# Machine-learning estimates for known or invented materials (not calculations)

| crystal | functional | remark | estimated E_Tauc [eV] |
|---|---|---|---|
| glassy Si14Al5Te50S31 | ML-r2SCAN with HSE06's shift | a learned potential made the glass; this method failed a lab check | 0.76 |
| glassy Sb11Ge5Te63S21 | ML-r2SCAN with HSE06's shift | a learned potential made the glass; this method failed a lab check | 0.64 |
| amorphous W38Hf33La29 oxynitride with 32% N | ML-r2SCAN with HSE06's shift | a learned potential made the glass; this method failed a lab check | 3.40 |
| glassy Sc0.58Si0.31B0.11O0.862N0.528 | ML-r2SCAN with HSE06's shift | a learned potential made the glass; this method failed a lab check | 4.16 |